Machine-learning estimates, not calculations

surrogate HSE06 predicts that diffusing Pd interstitials [+2] in polar orthorhombic HfO2 has a migration barrier of 2.33 eV.
ML-estimated HSE06 gives Si in place of one Zr atom beside K on the Hf site in HfZrO4 in Pc (an ordered alloy) (remark: shallow levels aren't counted) a ε(0/-1) above the valence band maximum of 1.15 eV.
ML-predicted HSE06 predicts that P occupying one Si site next to substitutional Cr on the Si site in 3C-SiC has a binding energy with the Fermi level at mid-gap of 0.09 eV.
estimated HSE06 predicts that interstitial C next to interstitial Cr in diamond (remark: shallow levels aren't counted) has a transition level below conduction band (+1/0) of 2.66 eV.
estimated r2SCAN gives palladium migration by the interstitial mechanism in CaF2 in Fm-3m (fluorite-type, charge 0) a diffusion barrier of 0.87 eV.
surrogate HSE06 gives Cl on the O site next to a Ni_i interstitial in cubic Y2O3 (remark: shallow levels aren't counted) a E(-1/-2) − E_VBM of 5.61 eV.
estimated HSE06 predicts that the Mn_B-Se_As pair in zinc-blende BAs has a binding energy evaluated at mid-gap of 0.48 eV.
surrogate HSE06 predicts that Te on the O sublattice and the Mn interstitial side by side in monoclinic ZrO2 in P21/c (remark: shallow levels aren't counted) has a transition level above valence band (+1/0) of 3.61 eV.
surrogate HSE06 predicts that a vacancy of In next to interstitial Li in zinc-blende InP has a binding energy (positive if they attract) (v_In(-1) + Li_i(+1) → v_In–Li_i(0)) of 0.73 eV.
ML-predicted r2SCAN predicts that Cd_i with charge +2 in GeO2 in P3121 (α-quartz) has a migration energy of 0.31 eV.
ML-estimated HSE06 predicts that the first-neighbour pair formed by Na at a site normally held by Sc and Ge at a site normally held by Sc in cubic Sc2O3 in Ia-3 has a binding energy when E_F lies at the conduction band's bottom of -0.69 eV.
ML-predicted HSE06 gives a nearest-neighbor pair of Na substituting for Al and Mg in place of one Al atom in wurtzite AlN (remark: shallow levels aren't counted) a location of ε(-1/-2) above the valence band edge of 1.69 eV.
ML-estimated HSE06 predicts that a Co interstitial paired with interstitial H in zinc-blende GaSb (remark: shallow levels aren't counted) has a ε(+2/0) − E_V of 0.11 eV.
surrogate HSE06 predicts that an extra Fe atom between lattice sites paired with an extra Cl atom between lattice sites at nearest-neighbour distance in zinc-blende GaAs (remark: shallow levels aren't counted) has a 0/-1 ionization level above the VBM of 1.07 eV.
ML-predicted HSE06 predicts that the 1NN complex of Sr on the Zn sublattice with one Cu atom in an interstitial position in sphalerite (ZnS) has a binding energy for all-neutral constituents of 0.22 eV.
ML-HSE06 gives a nearest-neighbor pair of an extra, interstitial hydrogen atom and germanium on the indium site in CuAu-I ordered InGaAs2 in P-4m2 (an ordered alloy) a neutral binding energy of 0.16 eV.
ML-predicted r2SCAN predicts that Si interstitial with charge +2 in θ-Al2O3 has a migration barrier of 0.95 eV.
estimated r2SCAN gives C_O with a neighbouring V_O with charge +2 in garnet Y3Al5O12 an activation energy for migration of 1.73 eV.
ML-estimated HSE06 predicts that the nearest-neighbour pair of the Al_Ga substitutional defect and one Ti atom in place of a host Ga atom in wurtzite GaN (remark: shallow levels aren't counted) has a ε(+1/0) referenced to the valence band edge of 2.85 eV.
ML-predicted HSE06 predicts that a complex of a single Mg atom replacing Ti and a single C interstitial at nearest-neighbour separation in anatase TiO2 in I41/amd has a binding energy for all-neutral constituents of 5.48 eV.
ML-predicted HSE06 gives Na at a site normally held by Ga as a nearest neighbour of the Ga_i defect in monoclinic Ga2O3 a binding energy (positive if they attract) (between neutral defects) of 8.06 eV.
ML-estimated HSE06 predicts that Ba on In's site next to Re on In's site in bixbyite In2O3 in Ia-3 (remark: shallow levels aren't counted) has a +3/+2 level relative to the VBM of 1.63 eV.
ML-predicted HSE06 predicts that the Nb_W-Be_i complex in bulk 2H-WS2 has a charge-conserving binding energy for Nb_W(-1) + Be_i(+1) → Nb_W–Be_i(0) of 0.48 eV.
ML-estimated HSE06 predicts that substitutional Mg on the Si sublattice beside substitutional Be on the Si sublattice in α-quartz SiO2 in P3221 (remark: shallow levels aren't counted) has a (-2/-3) level measured from the valence band maximum of 4.67 eV.
surrogate r2SCAN predicts that Cl_Ni–V_Ni pair in orthorhombic NiSi has a migration enthalpy of 2.25 eV.
surrogate HSE06 predicts that Cd at a site normally held by Al adjacent to N on the O sublattice in rhombohedral LaAlO3 (remark: shallow levels aren't counted) has a ε(-1/-2) − E_V of 2.32 eV.
ML-predicted HSE06 predicts that substitutional Al on the In sublattice paired with substitutional Sr on the In sublattice in InGaZnO4 in P2/m (an ordered alloy) has a binding energy (positive if they attract) (between neutral defects) of 0.42 eV.
ML-HSE06 gives the O monovacancy with the Sr_Mg substitutional defect as its nearest neighbour in rock-salt MgO a complex binding energy, Sr_Mg(0) + v_O(+1) → Sr_Mg–v_O(+1) of 0.54 eV.
surrogate HSE06 predicts that the P_Zn-Cl_i complex in wurtzite ZnO in P63mc has a charge-neutral pair binding energy of 0.09 eV.
surrogate HSE06 predicts that a complex of a F_O substitution and interstitial Fe in hexagonal La2O3 has a binding energy (positive if they attract) (between neutral defects) of 0.36 eV.
estimated r2SCAN gives the interstitial I atom in charge state -1 in ZnSe (zinc-blende) an energy barrier for diffusion (excluding formation) of 0.8 eV.
surrogate HSE06 predicts that migration of interstitial Hf in ZnTe in F-43m (zinc-blende, charge +2) has a hopping barrier for long-range diffusion of 1.53 eV.